Neural-network predictions for known or invented materials.

monoclinic Ge2Pd3O10 in C2/m, Fe-for-Pd substitution, under the most favorable growth conditions for the defect by ML-r2SCAN with HSE06 band edges (remark: further charges may be stable) -> ΔH_f (E_F = E_VBM + E_g/2) 1.2 eV
Sr2BiNbO6 in Pn-3, I on O's site, in the growth that favours it most by ML-r2SCAN with HSE06 band edges (remark: further charges may be stable) -> ΔH_f (E_F = E_VBM + E_g/2) 3.2 eV
nadorite (PbSbO2Cl), Pb on the Sb site, under the most favorable growth conditions for the defect by ML-r2SCAN with HSE06 band edges (remark: further charges may be stable) -> ΔH_f (E_F = E_VBM + E_g/2) 0.2 eV
orthorhombic cadmium indium bromide CdInBr3 in Pnma, Ni-for-In substitution by an ML model of the study of a defect (r2SCAN+rVV10, against HSE06's band edges) (remark: further charges may be stable) -> defect formation energy at mid-gap under the most favorable growth conditions 1.2 eV